Surrogate-model predictions

{"formula": "Cu15Si4(110) [I-43d] on Na2S(110) [Fm-3m]", "xc": "estimated r2SCAN+rVV10", "remark": "this method failed a lab check: work of separation", "interfacial work of separation [J m-2]": 1.35}
{"formula": "Mo2C(101) with an Ag(001) overlayer", "xc": "estimated r2SCAN+rVV10", "remark": "this method has passed no lab check, and failed one on pairs that react", "interfacial work of separation [J m-2]": 2.53}
{"formula": "P42/mnm TaO2(101) on Im-3m Na(111)", "xc": "estimated r2SCAN+rVV10", "interfacial work of separation [J m-2]": 0.9}
{"formula": "Pt(111) [Fm-3m] on TiCoSb(110) [F-43m]", "xc": "estimated r2SCAN+rVV10", "remark": "this method failed a lab check: work of separation", "interfacial work of separation [J m-2]": 3.88}
{"formula": "Au(110) [Fm-3m] on MnGa(001) [P4/mmm]", "xc": "estimated r2SCAN+rVV10", "interfacial work of separation [J m-2]": 3.55}
{"formula": "Ta(111) [Im-3m] on Pt2Si(100) [I4/mmm]", "xc": "estimated r2SCAN+rVV10", "interfacial work of separation [J m-2]": 4.57}
{"formula": "KTaO3(110) [Pm-3m] on ZnS(110) [F-43m]", "xc": "estimated r2SCAN+rVV10", "interfacial work of separation [J m-2]": 0.89}
{"formula": "P6/mmm TaB2(10-11) on P63/mmc Ti3Al(10-10)", "xc": "estimated r2SCAN+rVV10", "interfacial work of separation [J m-2]": 4.12}
{"formula": "YGe3(010) [Cmcm] on MnSb(10-10) [P6_3/mmc]", "xc": "estimated r2SCAN+rVV10", "interfacial work of separation [J m-2]": 1.78}
{"formula": "MgB2(10-11) [P6/mmm] on Ba3In2O6(001) [I4/mmm]", "xc": "estimated r2SCAN+rVV10", "remark": "this method failed a lab check: work of separation", "interfacial work of separation [J m-2]": 1.21}
{"formula": "P6222 TaGe2(0001) on P4/mmm BaNb4O6(001)", "xc": "estimated r2SCAN+rVV10", "interfacial work of separation [J m-2]": 1.62}
{"formula": "NiMnSb(111) [F-43m] on BaB2O4(11-20) [R3c]", "xc": "estimated r2SCAN+rVV10", "remark": "this method failed a lab check: work of separation", "interfacial work of separation [J m-2]": 1.1}